rhombohedral Ni3Se2(10-11) deposited on trigonal SiO2(01-11) | ML-r²SCAN+rVV10 with HSE06 band edges (remark: this method failed a lab check) | electron barrier height: 3.9 eV
hexagonal ZrB2(0001) deposited on monoclinic Cu2GeSe3(010) | ML-r²SCAN+rVV10 with HSE06 band edges (remark: this method failed a lab check) | electron barrier height: -0.2 eV
Pm-3n Nb3Sn(110) on P212121 BaGeO3(001) | ML-r²SCAN+rVV10 with HSE06 band edges (remark: this method failed a lab check) | electron barrier height: 0.3 eV
I4/mmm ZrAl3(001) on Fm-3m NaCl(100), fit 2 | ML-r²SCAN+rVV10 with HSE06 band edges (remark: this method failed a lab check) | electron barrier height: 2.0 eV
rhombohedral Ti2O3(0001) deposited on SiO2(001) [P4_12_12], coincidence cell 4 | ML-r²SCAN+rVV10 with HSE06 band edges (remark: this method failed a lab check) | electron barrier height: 2.7 eV
Fm-3m Rh2P(100) on P4/nmm PbBrF(001) | ML-r²SCAN+rVV10 with HSE06 band edges (remark: this method failed a lab check) | electron barrier height: 0.6 eV
cubic LaRu2(100) deposited on orthorhombic Bi2GeO5(100) | ML-r²SCAN+rVV10 with HSE06 band edges (remark: this method failed a lab check) | electron barrier height: 0.7 eV
δ-Ni2Si(001) deposited on wurtzite-derived Zn2PN3(100) | ML-r²SCAN+rVV10 with HSE06 band edges (remark: this method failed a lab check) | electron barrier height: 2.1 eV
tetragonal CuAl2(211) deposited on orthorhombic Ge2ON2(110) | ML-r²SCAN+rVV10 with HSE06 band edges (remark: this method failed a lab check) | electron barrier height: 1.1 eV
cubic YPt3(110) deposited on tetragonal CdSnP2(110) | ML-r²SCAN+rVV10 with HSE06 band edges (remark: this method failed a lab check) | electron barrier height: 0.4 eV
tetragonal Cr5B3(001) deposited on rhombohedral RbLaS2(10-14) | ML-r²SCAN+rVV10 with HSE06 band edges (remark: this method failed a lab check) | electron barrier height: 0.5 eV
cubic ScPt3(111) deposited on orthorhombic AlInN2(010) [wurtzite (10-10)], coincidence cell 2 | ML-r²SCAN+rVV10 with HSE06 band edges (remark: this method failed a lab check) | electron barrier height: 0.8 eV
fcc Au(110) deposited on TiSi2-type RuAl2(001) | ML-r²SCAN+rVV10 with HSE06 band edges (remark: this method failed a lab check) | electron barrier height: 0.8 eV
cubic YH2(111) deposited on cubic Si(111) | ML-r²SCAN+rVV10 with HSE06 band edges (remark: this method failed a lab check) | electron barrier height: 0.5 eV
Fm-3m ZrB12(111) on P-4m2 AlInP2(100) [zincblende (110)] | ML-r²SCAN+rVV10 with HSE06 band edges (remark: this method failed a lab check) | electron barrier height: 0.7 eV
rutile IrO2(110) deposited on rhombohedral CuAlO2(01-12) | ML-r²SCAN+rVV10 with HSE06 band edges (remark: this method failed a lab check) | electron barrier height: 2.5 eV